Machine-learning estimates, not calculations

Calculations on a P6$_{3}$/mmc Mg(10$\bar{1}$0)/I4/mmm Ca$_{4}$P$_{2}$O(001) stack with surrogate r2SCAN+rVV10 (remark: this method failed a lab check: work of separation) yield a work of separation of 0.76 J/m².

With surrogate r2SCAN+rVV10, we obtain for a Pm$\bar{3}$m TiIr$_{3}$(100)/Cmcm Pd$_{3}$S(001) stack a work of separation of 4.13 J/m².

Calculations on P63/mcm Hf5Ge3(0001) on I4/mmm La2O2Te(101) with surrogate r2SCAN+rVV10 (remark: this method failed a lab check: work of separation) yield a work of separation of 1.62 J/m².

With surrogate r2SCAN+rVV10, we obtain for a R$\bar{3}$m Pt$_{2}$Te$_{3}$(0001)/R$\bar{3}$m Pt$_{3}$Te$_{4}$(0001) stack a work of separation of 0.55 J/m².